These calculated values have been blurred a little, so none is exact

- C, B interstitial carrying total charge -1, diamond-cubic, unpaired electrons: 2: approximate r2SCAN rate-limiting migration barrier (in all three dimensions) 4.18 eV
- silicon, Co atom at an interstitial site carrying total charge 0, unpaired electrons: 1: approximate r2SCAN migration barrier (in all three dimensions) 0.48 eV
- GaAs, +2 state of S_As–V_As pair, zinc-blende: approximate HSE06 (remark: The guest and the vacancy have formal charges of one sign, so they may repel, and be kept together only by the definition) migration barrier (in all three dimensions) 2.02 eV
- Y2O3 (Ia-3), La interstitial carrying total charge +3, bixbyite: approximate r2SCAN energy barrier for diffusion (excluding formation) (in all three dimensions) 1.85 eV
- InGaAs2 (P-4m2), Br in interstitial configuration in charge state -1, ordered zinc-blende: approximate r2SCAN hopping barrier for long-range diffusion (within the (0 0 1) plane) 1.06 eV
- wurtzite GaN, Cr interstitial with charge +3, unpaired electrons: 3: approximate r2SCAN kinetic barrier to long-range diffusion (within the (0 0 1) plane) 2.3 eV
- LiTaO3 (No. 161), interstitial vanadium diffusion, rhombohedral, q = +2, unpaired electrons: 3: approximate DFT-r2SCAN Em (3D) 2.1 eV
- 4H-SiC, interstitial Al atom with charge +3: approximate HSE06 long-range migration barrier (within the (0 0 1) plane) 2.22 eV
- GeO2 (P3121), N migration by the vacancy mechanism, α-quartz, on O's site, paired with a vacancy of O, charge -1: approximate r2SCAN (remark: At the highest saddle the closed shell isn't the lowest electronic state) energy barrier for diffusion (excluding formation) (in all three dimensions) 3.17 eV
- MgO, N on the O site paired with a O vacancy in the +1 charge state, rock-salt: approximate r2SCAN diffusion barrier (in all three dimensions) 3.08 eV
- polar orthorhombic HfO2, +3 state of Fe interstitial, unpaired electrons: 1: approximate r2SCAN (remark: If the spin changes on the way, to 5 unpaired electrons, the barrier in r2SCAN could be as low as 2.20 eV; If the spin changes on the way, to 5 unpaired electrons, the barrier in HSE06 could be as low as 2.04 eV; If the spin changes on the way, to 3 unpaired electrons, the barrier in r2SCAN in the smaller cell could be as low as 2.30 eV) kinetic barrier to long-range diffusion (along [0 0 1]) 3.09 eV
- GaSb (F-43m), migration of interstitial Sn, zinc-blende, charge +2: approximate r2SCAN migration barrier (in all three dimensions) 1.36 eV
- Ir (Fm-3m), diffusing H interstitials, fcc: approximate r2SCAN migration barrier (in all three dimensions) 0.55 eV
- La2O3 (P-3m1), mobile interstitial Sb in charge state -1, hexagonal: approximate HSE06 migration barrier (within the (0 0 1) plane) 0.51 eV
- Al2O3, Ag_i [+1], θ-phase: approximate HSE06 (remark: The lowest form's or the saddle's largest moves, in the smaller cell and then in HSE06, add up to over 0.8 Å, so HSE06's value is less sure) kinetic barrier to long-range diffusion (along [0 1 0]) 0.14 eV
- zinc-blende ZnTe, Au interstitial in the +1 charge state: approximate r2SCAN (remark: The lowest form's or the saddle's largest moves, in the smaller cell and then in HSE06, add up to over 0.8 Å, so HSE06's value is less sure) migration barrier (in all three dimensions) 0.23 eV